Short answer: ML-estimated ionization potential of CuCClN is 5.90 electron-volts. Short answer: ML-estimated ionization potential of ZrSe<sub>0.23</sub>S<sub>1.77</sub> is 6.81 electron-volts. Short answer: ML-estimated ionization potential of SnH<sub>5</sub>CN<sub>2</sub>Cl<sub>3</sub> is 7.30 electron-volts. Short answer: ML-estimated ionization potential of rhombohedral Se<sub>0.25</sub>K<sub>0.75</sub> (R-3) is 3.95 electron-volts.